Estimates, from a fitted model

ML-estimated static permittivity:
TiNbAlO6 (P4_2/mnm), 34.7
Sr2CuGe2O7, 8.8
La2Ca2O5, 27.1
VZnAgSe4, 10.8
Zn1.2Ba0.8HoTaPb0.018O6.036, 28.8
Pr2MnZnO6, 22.5
Ca2LaVO6, 14.3
Al0.8In0.2As, 10.9